MgIrCu4 [F-43m] was studied in ML-DFT-r2SCAN, where its interband ε2 (2 eV) equals 23.0.